Throughout this document, values are a machine-learned model's estimates of what the named functional would produce, not calculations or measurements. Some random noise has been added.

The ML-predicted HSE06 result for the vacancy-dopant cluster binding energy (amount by which the neutral cluster lies below all its isolated neutral parts) of a vacancy with one B and three S on neighbouring lattice sites in silicon is 9.3 eV.
As for the 1NN complex of the Co_Si substitutional defect with N at a site normally held by O in hafnon, HfSiO4, the pair binding strength (energy by which the neutral pair lies below its separate neutral constituents) with ML-predicted HSE06 comes out at 2.0 eV.
The pair stabilization energy (energy saved by combining two neutral defects into a neutral complex) that ML-predicted HSE06 assigns to the Cu_Ge substitutional defect directly beside substitutional Mo in Ge (Fd-3m) is about 0.4 eV.
With ML-predicted r2SCAN, the segregation energy (negative when the best interface site is more stable than a site inside the semiconductor) for the vanadium interstitial where CuS2 meets Si(001) (remark: an idealized interface) is -2.6 eV.
Evaluating the association energy (energy released on pairing, with all species neutral) for the centre in zircon, ZrSiO4 resulting from the capture of a single Pd interstitial by the Si monovacancy with ML-predicted HSE06 gives 10.0 eV.
Here the defect-pair binding energy for Ga on a host lattice site paired with one Ga atom in place of a host Ge atom at nearest-neighbour distance in germanium (remark: all defects neutral) is given by ML-predicted HSE06 as about 0.4 eV.
